Within ML-DFT-HSE06, a (100)-oriented surface of RbPb2I5 (rubidium lead iodide) (I4/mcm, tetragonal) (from the bulk band edges) is found to have an ionization energy of 6.52 eV.

Within ML-r2SCAN+U, Nb2VFe3O12 (niobium vanadium iron oxide) (P6_3/mmc, hexagonal) is found to have a hole mass of 3.22 m_e.

Within ML-r2SCAN+rVV10 with HSE06 band edges, Fd-3m LaNi2(100) on I-42d CuAlS2(101) (remark: this method failed a lab check) is found to have an electron barrier of 1.26 eV.

Cu9Cd3SiP3S13 (R3, rhombohedral) was studied in ML-DFT-HSE06, where its predicted band gap equals 2.24 eV.

Within ML-DFT-r2SCAN, Rb3CaTl3SnF10 (C2/c, monoclinic) is found to have a bulk modulus of 28.5 GPa.

Within ML-RPBE, the (311) surface of Rh4Ga21 (Cmce) is found to have an adsorption energy of H by RPBE of -0.06 eV.

Within ML-DFT-HSE06, Mg5Ti4Be5W6N20 (I-4, tetragonal) is found to have a predicted band gap of 0.96 eV.

Ti4InSiC2 (P-6m2, hexagonal) was studied in ML-r2SCAN+rVV10, where its predicted band gap equals 0.00 eV.

Be8HgCd7Si16Sb32 (I-4, tetragonal) was studied in ML-r2SCANh, where its predicted band gap equals 1.20 eV.

AlGe2P (R3m, rhombohedral) was studied in ML-DD-r2SCANH, where its predicted band gap equals 1.20 eV.

The (10-1) surface of Mg4V12P3N9O52 (P21) (from the bulk band edges) was studied in ML-DFT-r2SCAN, where its ionization energy equals 8.08 eV.

PbI2(0001) [4H polytype]/Ba4As2O(001) was studied in ML-r2SCAN+rVV10 (remark: this method failed a lab check), where its work of separation equals 0.35 J/m².

CrB-type ThPt was studied in ML-DFT-r2SCAN, where its phonon-limited resistivity at 300 K equals 14.7 μΩ cm.

Within ML-DFT-r2SCAN, Mo3Tl on top of ZrO2 (remark: a learned potential made the glass) is found to have a unrelaxed work of separation of 1.02 J/m².

Within ML-r2SCAN+rVV10 with HSE06 band edges, Re(0001) in contact with Mg-ended KMgF3(001) is found to have an electron barrier of 4.68 eV.

CsPa3Te2N4 (C2/m) was studied in ML-DFT-HSE06, where its predicted band gap equals 1.78 eV.